Input parameters for Cr0.3W0.7: ML-estimated Young modulus = 359 gigapascals
Lab notebook, p. 12: strontium titanium antimonide (SrTiSb), ML-estimated modulus of elasticity = 72 GPa